Formula	Space group	Functional	Estimated band gap [eV]
K2ZrO2(O2)	No. 2	ML-HSE	5.18